# Machine-learning estimates for real and hypothetical materials (not calculations)

Calculations on orthorhombic La$_{7}$HfIn$_{14}$Fe$_{10}$ in Cmcm, orthorhombic with ML-r2SCAN yield a lightness (L*) of 78.7.

Calculations on triclinic K$_{3}$OsN$_{3}$ in P1, triclinic with ML-HSE06 yield a predicted direct gap E$_{g}$^dir of 3.35 eV.

With ML-r2SCAN+rVV10 and r2SCAN, we obtain for rhombohedral CdAlAsTe in R3m, rhombohedral a maximum energy harvesting figure of merit of 0.04 GPa.

With ML-r2SCAN, we obtain for hexagonal Mg$_{3}$Sb in P6$_{3}$/mmc, hexagonal an imaginary dielectric function ε$_{2}$ (interband only) at 1.5 eV of 28.3.